Machine-learning estimates, not calculations

At the surrogate hybrid DFT (HSE06) level, Mo_Hf-F_O in monoclinic HfO2 (remark: shallow levels aren't counted) shows a transition level above valence band (+2/+1) of 2.96 eV.
According to ML-predicted hybrid DFT (HSE06), Sn_Al-N_O in sapphire (Al2O3) (remark: shallow levels aren't counted) has a transition level above valence band (+4/+2) of 0.52 eV.